ML estimates for real and hypothetical materials

## KNaSi4N6 (No. 15), for T = 300 K
ML-r²SCAN results
median relaxation time of heat-carrying phonons: 9 ps

## AgDyO2 (No. 12), for T = 300 K
ML-r²SCAN results
median relaxation time of heat-carrying phonons: 24 ps

## CaTm2Te4 (Pnma), at 300 K
ML-r²SCAN results
median relaxation time of heat-carrying phonons: 17 ps

## Tl2MoSe4 (No. 5), for T = 300 K
ML-r²SCAN results
median relaxation time of heat-carrying phonons: 2.9 ps

## Er2BeTe4 (No. 227), for T = 300 K
ML-r2SCAN+rVV10 results
median relaxation time of heat-carrying phonons: 39 ps

## CdAl4P4S (No. 8), for T = 300 K
ML-r²SCAN results
median relaxation time of heat-carrying phonons: 35 ps

## CaIr2P2 (P3221), at 300 K
ML-r²SCAN results
median relaxation time of heat-carrying phonons: 21 ps

## SiGe2S2O4 (No. 14), for T = 300 K
ML-r2SCAN+rVV10 results
median relaxation time of heat-carrying phonons: 11 ps